## (110) LuSbO$_4$ surface (C2/c), from the bulk band edges
ML-r²SCAN results
ionization potential: 6.28 eV